Estimates, from a fitted model

Columns: ML-estimated bandgap [electronvolts]; ML-estimated formation enthalpy per atom [eV/atom]
KY(TeS3)2, 1.86 -0.85
Ba2NiW0.85Se0.15O6, 3.14 -2.55